Surrogate-model predictions

Calculations on the complex formed by vanadium at an interstitial site and Ga-site Al in wurtzite GaN [P6_3mc] with ML-estimated DFT-HSE06 yield an Eb (energy cost of separating the pair) for neutral pair from neutral constituents of 0.07 eV.
Calculations on a complex of interstitial C and an extra, interstitial O atom in α-quartz SiO2 [P3221] with ML-predicted HSE06 yield a binding energy (positive if they attract) (Fermi level at the conduction band's bottom) of -1.66 eV.
With ML-HSE06, we obtain for substitutional C on the O site with S occupying one O site as its nearest neighbour in α-Al2O3 a binding energy associated with C_O(+3) + S_O(+1) → C_O–S_O(+4) of 1.7 eV.
Calculations on the O_C-Cu_i complex in cubic diamond (C) with ML-estimated HSE06 yield a binding energy for all-neutral constituents of 3.38 eV.
With ML-predicted HSE06, we obtain for a complex of Ti occupying one In site and one Ta atom in place of a host In atom at nearest-neighbour separation in bixbyite In2O3 a binding energy (positive if they attract) (Ta_In(+2) + Ti_In(+1) → Ta_In–Ti_In(+3)) of -0.51 eV.
With ML-estimated HSE06, we obtain for the Si_Ga substitutional defect with substitutional Hf on the Ga site as its nearest neighbour in zinc-blende GaP [F-43m] an association energy for Hf_Ga(+1) + Si_Ga(+1) + e⁻ → Hf_Ga–Si_Ga(+1) of -0.22 eV.
With surrogate HSE06, we obtain for a complex of the Fe interstitial and a single As atom replacing B at nearest-neighbour separation in cubic BAs a binding energy associated with As_B(+1) + Fe_i(0) → As_B–Fe_i(+1) of 0.4 eV.
With ML-estimated HSE06, we obtain for N replacing a S atom next to a Zn vacancy in zinc-blende ZnS [F-43m] a binding energy in the neutral charge state of 1 eV.
Calculations on a complex of As on the Zr site and a N_O substitution in HfZrO4 [Pc] (an ordered alloy) with surrogate HSE06 yield an association energy for As_Zr(-3) + N_O(-1) → As_Zr–N_O(-4) of -0.28 eV.
Calculations on the Ga-on-Mg substitution directly beside the C_i defect in rock-salt MgO with estimated HSE06 yield a complex binding energy, Ga_Mg(+1) + C_i(-1) → Ga_Mg–C_i(0) of 1.19 eV.
With ML-HSE06, we obtain for an oxygen atom occupying a carbon site next to a scandium atom occupying a silicon site in 4H-SiC a complex binding energy with E_F at the valence band's top of 1.94 eV.
With ML-predicted HSE06, we obtain for the nearest-neighbour configuration of the S-on-Si substitution and a single Ag atom replacing Si in silicon an energy lowering upon pairing, Ag_Si(-1) + S_Si(+1) → Ag_Si–S_Si(0) of 2.31 eV.
With estimated HSE06, we obtain for As on Ga's site next to Na on Ga's site in zinc-blende GaAs [F-43m] a binding energy of the -2 complex of 0.24 eV.
With surrogate HSE06, we obtain for the Ta_Zn-H_i pair in B4 ZnO an association energy for Ta_Zn(+3) + H_i(+1) → Ta_Zn–H_i(+4) of -1.25 eV.
With estimated HSE06, we obtain for a Fe atom occupying a Hf site beside an As_O substitution in monoclinic HfO2 [P21/c] a binding energy evaluated at mid-gap of 0.8 eV.
Calculations on a complex of Si substituting for Zn and a missing O atom in crystalline InGaZnO4, with Ga and Zn ordered in rows with ML-estimated HSE06 yield a binding energy for E_F pinned at the valence band's top of -1.07 eV.
With ML-HSE06, we obtain for a complex of titanium on the tungsten site and an extra, interstitial fluorine atom in bulk 2H-WS2 a binding energy (Fermi level at mid-gap) of -0.32 eV.
With ML-HSE06, we obtain for Fe on Zr's site next to interstitial K in monoclinic ZrO2 [P21/c] a binding energy when E_F lies at mid-gap of 0.68 eV.
With surrogate HSE06, we obtain for substitutional Si on the Mo sublattice paired with the S vacancy in bulk 2H-MoS2 a neutral complex dissociation energy of 0.55 eV.
With ML-HSE06, we obtain for a complex of B substituting for Hf and a Mn interstitial in HfSiO4 [I41/amd] a binding energy of the complex formed via B_Hf(-1) + Mn_i(+4) → B_Hf–Mn_i(+3) of 4.36 eV.